# Output of a DFT surrogate for possibly hypothetical materials (not calculations)

According to ML-r²SCAN, CaMg3GeN4 (Cm) has an average electron effective mass of 0.26 mₑ.
According to ML-r²SCAN+rVV10, Mg2InAsTe2 (Cmc21) has an average electron effective mass of 0.17 mₑ.
According to ML-r²SCAN, Ge₃PdF₆ (P2₁/c) has an average electron effective mass of 4 mₑ.
According to ML-r²SCAN+U, Mo₂Cr₃S₃O₁₈ (R-3c) has an average electron effective mass of 9 mₑ.
At the ML-r²SCAN level, lead manganese tin telluride (Pb₇MnSn₈Te₁₆) (Cm) shows an average electron effective mass of 0.3 mₑ.
At the ML-r²SCAN level, calcium molybdenum nitride (Ca₅MoN₅) (Pbcm) shows an average electron effective mass of 1.6 mₑ.
At the ML-r²SCAN level, ZrSe₂O₈ (Pnma) shows an average electron effective mass of 1.0 mₑ.
At the ML-r²SCAN+rVV10, without spin-orbit coupling, over all directions level, FrCsH2 (P4/n) shows an average electron effective mass of 0.5 mₑ.
According to ML-r²SCAN, Ga₆Zn₄Al₆Ge₄As₃P₁₇ (P2₁/c) has an average electron effective mass of 0.5 mₑ.
According to ML-r²SCAN, Ca2MnH6 (Fm-3m) has an average electron effective mass of 3 mₑ.
According to ML-r²SCAN+rVV10, C₉H₆O₂ (P-1) has an average electron effective mass of 5 mₑ.
At the ML-r²SCAN+rVV10 level, cesium silver molybdenum sulfide (CsAgMoS₄) (P2) shows an average electron effective mass of 2.3 mₑ.
At the ML-r²SCAN+rVV10 level, C9H18SnN3OS2 (P-1) shows an average electron effective mass of 4 mₑ.
At the ML-r²SCAN+rVV10 level, calcium uranium fluoride (CaUF₆) (C2/c) shows an average electron effective mass of 24 mₑ.
At the ML-r²SCAN level, lithium palladium scandium oxide (Li₃PdSc₃O₈) (R-3m) shows an average electron effective mass of 1.0 mₑ.
At the ML-r²SCAN+rVV10 level, Hg2PCl (Pmma) shows an average electron effective mass of 0.18 mₑ.